Crystal & Space group & System & Theory & Remark & Result \\
\hline
Sc(TeO$_3$)F & Pnna & - & ML-r²SCAN & - & predicted band gap 3.95 eV \\
V-Ni-Ir compound VNiIr$_6$ & Fmmm & (133) surface & ML-LDA & - & surface energy 2.90 J/m2 \\
Cs$_3$As$_2$Br$_9$ & P2$_1$/c & Br-site vacancy (VBr) & ML-r²SCAN+rVV10 with HSE06 band edges & further charges may be stable & transition level above valence band (+1/0) 1.46 eV \\
copper mercury indium sulfide CuHg$_2$InS$_4$ & Pmn2$_1$ & In on the Cu site (InCu) & ML-r²SCAN with HSE06 band edges & further charges may be stable & transition level above valence band (+1/0) 0.72 eV \\